At the ML-DFT (r2SCAN) level, amorphous Se-Si-Ge (36 at.% Si and 9 at.% Ge, balance Se) (remark: a learned potential made the glass) shows a DC dielectric constant of 8.3.